Estimated by a model fitted to DFT

Task: estimate the surrogate r2SCAN meta-GGA result for Ti migration by the interstitial mechanism in HfO2 (Pca21) (polar orthorhombic, charge +3).
Answer: migration barrier 2.79 eV